Surrogate-model predictions for possibly hypothetical materials:

an ML model of the study of adsorption in HSE06 (starting from r²SCAN's structures) run on Ge6As (P63/m), (21-30) surface finished: F adsorption energy (HSE06) = -0.75 eV
ML-r²SCAN with HSE06 band edges run on SrWO4 (I41/a), O vacancy (remark: further charges may be stable) finished: trap level E_t − E_v (0/-) = 5.70 eV
ML-r2SCAN meta-GGA run on amorphous Sb66Sc34 oxynitride with 30% N (remark: a learned potential made the glass) finished: predicted band gap including tail states = 2.20 eV
ML-r²SCAN+rVV10 run on C4H6EuP3O7 (No. 154) finished: CBM effective mass = 26.0 m0